Estimated by a model fitted to DFT

| compound | symmetry | case | functional | remark | result |
|---|---|---|---|---|---|
| diamond cubic silicon | - | chromium interstitial defect complexed with a fluorine interstitial defect (Crᵢ–Fᵢ) | ML-HSE | shallow levels aren't counted | trap level Et − Ev (0/2+) 0.24 eV |
| m-hafnium oxide | - | lithium-for-hafnium substitution complexed with an yttrium-for-hafnium substitution (Li_Hf–Y_Hf) | ML-estimated HSE | shallow levels aren't counted | trap level Et − Ev (4-/2-) 2.13 eV |
| ceria (CeO2) | Fm-3m | Sc on Ce's site next to Si on Ce's site | ML-estimated HSE | shallow levels aren't counted | trap level Et − Ev (-/0) 0.99 eV |
| 2H-aluminum nitride | - | magnesium-for-aluminum substitution complexed with interstitial nitrogen (Mg_Al–Nᵢ) | estimated HSE | shallow levels aren't counted | trap level Et − Ev (-/0) 2.86 eV |
| quartz-type germanium dioxide | - | beryllium interstitial defect complexed with a cobalt interstitial defect (Beᵢ–Coᵢ) | ML-predicted HSE | shallow levels aren't counted | trap level Et − Ev (-/+) 5.35 eV |
| α-quartz SiO2 | P3221 | As on Si's site next to O on Si's site | ML-predicted HSE | shallow levels aren't counted | trap level Et − Ev (0/+) 3.58 eV |
| zinc-blende GaAs | F-43m | F on As's site next to interstitial Ni | ML-HSE | shallow levels aren't counted | trap level Et − Ev (2-/0) 1.23 eV |
| sinoite (disilicon dinitride oxide) | - | fluorine-for-nitrogen substitution complexed with a gallium-for-oxygen substitution (F_N–Ga_O) | ML-estimated HSE | shallow levels aren't counted | trap level Et − Ev (3-/2-) 5.78 eV |
| bixbyite yttrium oxide | - | vacant oxygen site complexed with an iron interstitial defect (Va_O–Feᵢ) | ML-HSE | shallow levels aren't counted | trap level Et − Ev (-/0) 5.2 eV |
| monoclinic gallium oxide | - | calcium-for-gallium substitution complexed with a magnesium-for-gallium substitution (Ca_Ga–Mg_Ga) | surrogate HSE | shallow levels aren't counted | trap level Et − Ev (0/+) 0.62 eV |
| CuAu-I ordered InGaAs2 | P-4m2 | vacancy of As next to interstitial Cr, an ordered alloy | ML-estimated HSE | shallow levels aren't counted | trap level Et − Ev (+/2+) 0.3 eV |
| IGZO | P2/m | vacant gallium site complexed with a vacant indium site (Va_Ga–Va_In), alloy with ordered site occupancy | ML-HSE | shallow levels aren't counted | trap level Et − Ev (2-/0) 1.48 eV |
| cubic zinc sulfide | - | hafnium-for-zinc substitution complexed with a hydrogen interstitial defect (Hf_Zn–Hᵢ) | ML-predicted HSE | shallow levels aren't counted | trap level Et − Ev (+/3+) 0.96 eV |
| h-boron nitride | P6₃/mmc | carbon-for-nitrogen substitution complexed with a phosphorus-for-nitrogen substitution (C_N–P_N) | ML-predicted HSE | shallow levels aren't counted | trap level Et − Ev (-/0) 2.55 eV |
| 4H-silicon carbide | - | gold-for-carbon substitution complexed with a nickel-for-carbon substitution (Au_C–Ni_C) | surrogate HSE | shallow levels aren't counted | trap level Et − Ev (2-/-) 2.4 eV |
| A-type lanthanum oxide | - | germanium-for-lanthanum substitution complexed with a scandium-for-lanthanum substitution (Ge_La–Sc_La) | ML-estimated HSE | shallow levels aren't counted | trap level Et − Ev (+/2+) 0.58 eV |
| 2H-tungsten disulfide | - | iron-for-tungsten substitution complexed with a lanthanum-for-tungsten substitution (Fe_W–La_W) | estimated HSE | shallow levels aren't counted | trap level Et − Ev (2-/-) 0.99 eV |
| tetragonal strontium titanate | I4/mcm | arsenic-for-oxygen substitution complexed with a scandium-for-strontium substitution (As_O–Sc_Sr) | ML-predicted HSE | shallow levels aren't counted | trap level Et − Ev (0/2+) 2.01 eV |
| zinc-blende SiGe | F-43m | Li on Ge's site next to a vacancy of Si, an ordered alloy | ML-predicted HSE | shallow levels aren't counted | trap level Et − Ev (2-/-) 0.79 eV |
| alpha-alumina | R-3c | phosphorus-for-oxygen substitution complexed with interstitial oxygen (P_O–Oᵢ) | ML-estimated HSE | shallow levels aren't counted | trap level Et − Ev (0/+) 3.55 eV |
| monoclinic ZrO2 | P21/c | In on Zr's site next to N on O's site | ML-HSE | shallow levels aren't counted | trap level Et − Ev (3+/4+) 1.01 eV |
| HZO | Pc | magnesium-for-hafnium substitution complexed with a sodium interstitial defect (Mg_Hf–Naᵢ), alloy with ordered site occupancy | surrogate HSE | shallow levels aren't counted | trap level Et − Ev (-/+) 0.9 eV |
| zinc-blende GaP | F-43m | interstitial Cl next to interstitial Ni | ML-HSE | shallow levels aren't counted | trap level Et − Ev (-/0) 1.22 eV |
| alpha-gallium nitride | - | arsenic-for-nitrogen substitution complexed with a fluorine interstitial defect (As_N–Fᵢ) | ML-HSE | shallow levels aren't counted | trap level Et − Ev (2+/3+) 0.26 eV |
| anatase titanium dioxide | - | aluminum-for-titanium substitution complexed with a selenium-for-oxygen substitution (Al_Ti–Se_O) | estimated HSE | shallow levels aren't counted | trap level Et − Ev (-/+) 2.09 eV |
| zircon-type hafnium silicate | - | iron-for-silicon substitution complexed with a tungsten-for-silicon substitution (Fe_Si–W_Si) | surrogate HSE | shallow levels aren't counted | trap level Et − Ev (2-/-) 4.82 eV |
| magnesium oxide | Fm-3m | nitrogen-for-oxygen substitution complexed with a phosphorus-for-magnesium substitution (N_O–P_Mg) | surrogate HSE | shallow levels aren't counted | trap level Et − Ev (2+/3+) 0.03 eV |
| C | Fd-3m | Y on C's site next to interstitial H | ML-predicted HSE | shallow levels aren't counted | trap level Et − Ev (+/2+) 0.46 eV |
| α-beryllium oxide | - | vacant beryllium site complexed with a nitrogen interstitial defect (Va_Be–Nᵢ) | surrogate HSE | shallow levels aren't counted | trap level Et − Ev (0/+) 1.97 eV |
| beta-silicon nitride | - | carbon-for-silicon substitution complexed with a magnesium-for-silicon substitution (C_Si–Mg_Si) | ML-predicted HSE | shallow levels aren't counted | trap level Et − Ev (2-/-) 1.99 eV |
| diamond-cubic germanium | Fd-3m | copper interstitial defect complexed with an iron interstitial defect (Cuᵢ–Feᵢ) | surrogate HSE | shallow levels aren't counted | trap level Et − Ev (+/2+) 0.19 eV |
| ZB indium phosphide | - | copper-for-indium substitution complexed with an antimony-for-indium substitution (Cu_In–Sb_In) | ML-estimated HSE | shallow levels aren't counted | trap level Et − Ev (0/+) 0.06 eV |